## Mg$_{2}$Zn$_{3}$TeS$_{4}$ [P1, no. 1]
ML-r2SCAN results
hole effective mass m$_{p}$*: 1.0 m_0

## TeSe$_{2}$O$_{6}$ [P2$_{1}$/c, no. 14]
ML-r2SCAN results
hole effective mass m$_{p}$*: 1.0 m_0